Estimates, from a fitted model

For each compound: ML-estimated volume per atom [Å³/atom]; ML-estimated maximum zone-centre phonon frequency [cm⁻¹]
Y4SiTe4O4, 21.7, 730
P3H19S3N6O11, 9.81, 3200
MnZnI4O12, 14.65, 810
Te4P2H12PbN4O4, 15.07, 2900
HgBiS2Br, 25.5, 320
La0.03Nd2.97Sb5O12 (space group I-43m), 16.84, 710
Y7C2Cl12N, 23.4, 680
Nd4Si2S3O7, 15.69, 820
rubidium potassium iron chloride Rb2KFeCl6, 28.6, 300
Sr0.8Ba0.2ErAgSe3, 25.4, 190
Ba(SrAs)2, 35.5, 160
Rb18GeAs2C6F4, 31.3, 920
Mg-La-In compound Mg6La5In9, 26.7, 210
SrNd7Mg5Nb3O24, 12.51, 750
magnesium ruthenium phosphide MgRu2P, 13.43, 380
SnTe3Zr, 31.1, 210